# Output of a DFT surrogate for known or invented materials (not simulated directly)

Formula  Space group  System  Method  Remark  Result
CoSn<sub>2</sub>/AlP(001) Schottky junction  -  -  ML-r2SCAN  -  energy per unit interface area 0.9 J m⁻²
CaPt<sub>2</sub>Si<sub>2</sub>  P4/nmm, no. 129  Pt and Si on each other's sites, charge: 0  ML-r2SCAN  -  close anti-site pair energy 1.2 eV
Ag3Al  Pmmn  -  ML-r2SCAN  -  average linear thermal expansion coefficient at room temperature 20 ppm/°C
LaPtIn<sub>4</sub>  Cmcm, no. 63  In and Pt on each other's sites, charge: 0  ML-r2SCAN  -  close anti-site pair energy 1.5 eV
orthorhombic CaCl<sub>2</sub>(100)/hexagonal ZnS(10-10) [4H polytype] interface  -  -  ML-r2SCAN+rVV10 with HSE06 band edges  -  VBO (CaCl<sub>2</sub> − ZnS) -1.8 eV
Fr2CdHgCF7  P1  -  ML-r2SCAN+rVV10  -  shear modulus G 9 GPa
Hf5Zn3  P4/mmm  -  ML-r2SCAN+rVV10, from the Fermi surface  -  average plasma frequency 3.3 eV
In(001)/monolayer WS<sub>2</sub>  -  -  ML-r2SCAN+rVV10  -  unrelaxed W<sub>sep</sub> 0.4 J m⁻²
orthorhombic InS(101)/cubic BaSnO<sub>3</sub>(100) interface  -  -  ML-r2SCAN+rVV10 with HSE06 band edges  -  VBO (InS − BaSnO<sub>3</sub>) 2.1 eV
Mo3Zn on amorphous ZrO2 with 7 O/nm² between them  -  -  ML-r2SCAN  a learned potential made the glass  rigid work of separation 2.8 J m⁻²
a-P<sub>0.7</sub>Hf<sub>0.3</sub>O<sub>2.35</sub>/4H-SiC stack  -  -  ML-r2SCAN with hybrid band edges  a learned potential made the glass; this method failed a lab check  CBO (P<sub>0.7</sub>Hf<sub>0.3</sub>O<sub>2.35</sub> − 4H-SiC) 3.6 eV
Fe<sub>3</sub>IrNi<sub>12</sub>  P4/mmm, no. 123  -  ML-r2SCAN  -  Drude plasma energy ħΩ_p 5.2 eV
tin  I4<sub>1</sub>/amd, no. 141  dilute Li solute  ML-r2SCAN  -  solution energy relative to the elemental solute -0.2 eV
(Ac,Ce)O<sub>x</sub>-inserted amorphous SiO<sub>2</sub>/HfO<sub>2</sub> at a cation dose of 3.6×10¹⁴ cm⁻² (50% Ac, 50% Ce)  -  -  ML-r2SCAN  a learned potential made the glass; this method failed a lab check; the HfO2 is largely crystalline  threshold voltage shift ΔV<sub>th</sub> -0.54 V
B-terminated aluminium diboride-structured TiB<sub>2</sub>(0001)–Pb(111) interface  -  -  ML-r2SCAN+rVV10  this method failed a lab check  work of separation 2.1 J m⁻²
Ti<sub>3</sub>Be<sub>2</sub>C<sub>4</sub>  C2/m, no. 12  (001) facet  ML-r2SCAN  -  γ<sub>surf</sub> 1.8 J m⁻²
double perovskite strontium yttrium tantalate  -  -  ML-HSE06  -  ε<sub>∞</sub> 3.8
Na<sub>2</sub>Li<sub>2</sub>InSi<sub>2</sub>HgS<sub>8</sub>  Pmn2<sub>1</sub>, no. 31  sodium vacancy (VNa), growth conditions most conducive to defect formation  ML-r2SCAN with HSE06 band edges  further charges may be stable  formation energy (E<sub>F</sub> = E<sub>g</sub>/2) 0.4 eV
Ag<sub>2</sub>Ga<sub>2</sub>Te<sub>3</sub>S  C2, no. 5  -  ML-r2SCAN and r2SCAN+rVV10  -  ε<sub>s</sub> 12
Rb<sub>3</sub>Nd(PO<sub>4</sub>)<sub>2</sub>  P2<sub>1</sub>/m, no. 11  -  ML-r2SCAN  -  compression modulus 51 GPa
Pb<sub>3</sub>SeS<sub>2</sub>  I4/mmm, no. 139  -  ML-r2SCAN+rVV10  -  E<sub>f</sub> -0.7 eV/atom
cubic Na<sub>2</sub>S(111)/orthorhombic Ba<sub>3</sub>P<sub>4</sub>(010) interface  -  -  ML-r2SCAN+rVV10 with HSE06 band edges  -  VBO (Na<sub>2</sub>S − Ba<sub>3</sub>P<sub>4</sub>) -1.9 eV
MgCuBi  P6<sub>3</sub>/mmc, no. 194  (10-12) facet  ML-r2SCAN  -  work function φ 4.0 eV
tetragonal La<sub>2</sub>O<sub>2</sub>Te(101)/orthorhombic MoO<sub>3</sub>(100) interface  -  -  ML-r2SCAN+rVV10 with HSE06 band edges  -  VBO (La<sub>2</sub>O<sub>2</sub>Te − MoO<sub>3</sub>) 2.9 eV
TaSe<sub>2</sub>/monolayer MoTe<sub>2</sub>  -  -  ML-r2SCAN+rVV10 with HSE06 band edges  this method failed a lab check  n-SBH 1.4 eV
Nd4ZnSe3  I4/mmm  (112) surface  an ML model of the study of adsorption in HSE06 (starting from r2SCAN's structures)  -  adsorption energy E<sub>ads</sub> of O at the HSE06 level -1.6 eV
silver chromium disulfide  R3m, no. 160  -  ML-r2SCAN and PBEsol+U  -  ε<sub>s</sub> 19
TlSr<sub>2</sub>NbO<sub>6</sub>  R-3, no. 148  -  ML-HSE06  -  estimated E<sub>g</sub> 3.9 eV
Tc3Mo3Se4S8  P-6m2  -  ML-r2SCAN and r2SCAN+rVV10  -  ε<sub>∞</sub> 12
Sn/Ge0.9375Sn0.0625 on Si0.75Ge0.25(001)  -  -  ML-HSE06 + SOC  this method failed a lab check  VBO (Sn − Ge<sub>0.9375</sub>Sn<sub>0.0625</sub>) 0.0 eV
NaMg2GaTe4  Pmn21  -  ML-r2SCAN+rVV10  -  m<sub>h</sub>* 1.0 m_0
BeS  F-43m  (110) surface  ML-r2SCAN+rVV10  -  E<sub>vac</sub> − E<sub>VBM</sub> 6.7 eV